## Ag3PS4(010) covered by TaN(11-20) (P-6m2)
ML-r2SCAN+rVV10 with HSE06 band edges results
remark: this method failed a lab check
electron barrier: 1.38 eV

## GaSb(110) covered by Ti2GaC(0001), fit 2
ML-r2SCAN+rVV10 with HSE06 band edges results
remark: this method failed a lab check
electron barrier: 0.35 eV

## P63/mmc Co(10-10) on P-1 HfZrO4(101) [baddeleyite (-101)]
ML-r2SCAN+rVV10 with HSE06 band edges results
remark: this method failed a lab check
electron barrier: 1.75 eV

## P-3m1 Ag2F(10-10) on I-42m Cu2CdSiTe4(110)
ML-r2SCAN+rVV10 with HSE06 band edges results
remark: this method failed a lab check
electron barrier: 0.72 eV

## P42/mnm CrO2(110) on Ia-3 Lu2O3(110)
ML-r2SCAN+rVV10 with HSE06 band edges results
remark: this method failed a lab check
electron barrier: 3.89 eV

## I-4 Ni3P(110) on R-3m B6As(01-12)
ML-r2SCAN+rVV10 with HSE06 band edges results
remark: this method failed a lab check
electron barrier: 1.69 eV

## Fm-3m Al(100) on P42/nmc ZrO2(101)
ML-r2SCAN+rVV10 with HSE06 band edges results
remark: this method failed a lab check
electron barrier: 1.09 eV

## monoclinic HfZrO4(001) [ferroelectric hafnia (100)] covered by TaN(11-20) (P-6m2)
ML-r2SCAN+rVV10 with HSE06 band edges results
remark: this method failed a lab check
electron barrier: 1.53 eV